Approximate values: calculated results with some random noise added.

We report the approximate HSE06 migration energy (E_m) parallel to [0 0 1] for Cr interstitial migration in α-quartz GeO2 (No. 152, doubly positive, unpaired electrons: 4) as about 0.09 eV.
Evaluating the E_mig within the (0 0 1) plane for Br interstitial migration in wurtzite GaN (No. 186, singly positive) (remark: In r2SCAN a form with the displaced host atom further from the guest, or the host further rearranged, lies up to 0.2 eV below the lowest compact form) with approximate r²SCAN gives 1.09 eV.
The approximate HSE06 number for the migration energy (E_m) parallel to [1 0 0] of vacancy-assisted diffusion of substitutional N on As sites in ordered zinc-blende In0.5Ga0.5As (No. 115, singly positive) is 2.49 eV.
The entry for Ni migration by the interstitial mechanism in BeO (P63mc, wurtzite, charge +2, unpaired electrons: 2) records the approximate r²SCAN E_mig within the (0 0 1) plane as 1.6 eV.
The approximate HSE06 3D migration barrier for Cl migration by the interstitial mechanism in GaN (P63mc, wurtzite, charge +1) is about 1.50 eV.
We consider Sn interstitial migration in α-quartz SiO2 (No. 154, doubly positive) (remark: The lowest form's or the saddle's largest moves, in the smaller cell and then in HSE06, add up to over 0.8 Å, so HSE06's value is less sure), for which the approximate r²SCAN migration energy (E_m) parallel to [0 0 1] is 0.0 eV.
What does approximate r²SCAN give for the 3D migration barrier of Sn interstitial migration in 3C-SiC (No. 216, net charge +4)? 5.33 eV.
The approximate HSE06 value of the 3D migration barrier for Au interstitial migration in 3C-SiC (No. 216, singly positive) is about 1.53 eV.
For Ga migration by the interstitial mechanism in GeO2 (P3121, α-quartz, charge +1) (remark: The lowest form's or the saddle's largest moves, in the smaller cell and then in HSE06, add up to over 0.8 Å, so HSE06's value is less sure), we find the approximate HSE06 migration energy (E_m) parallel to [0 0 1] to be about 0.7 eV.
Within the approximate HSE06 approximation, the 3D migration barrier for vacancy-assisted diffusion of substitutional N on Si sites in 3C-SiC (No. 216, singly negative, unpaired electrons: 2) takes the value 5.6 eV.
For the 3D migration barrier of vacancy-assisted diffusion of substitutional F on O sites in zircon-type ZrSiO4 (No. 141, singly positive) (remark: At the highest saddle the closed shell isn't the lowest electronic state), approximate HSE06 yields 4.27 eV.
With approximate HSE06, the migration energy (E_m) parallel to [0 0 1] for Ni migration by the interstitial mechanism in HfSiO4 (I41/amd, zircon-type, charge 0) is about 0.3 eV.
For Ge interstitial migration in wurtzite BeO (No. 186, net charge +4) (remark: In r2SCAN another form that isn't compact lies up to 0.2 eV below the one that the barrier counts from), the 3D migration barrier expected from approximate HSE06 is 2.2 eV.
What does approximate HSE06 give for the E_mig within the (0 0 1) plane of Mg migration by the interstitial mechanism in AlN (P63mc, wurtzite, charge +2)? about 1.82 eV.
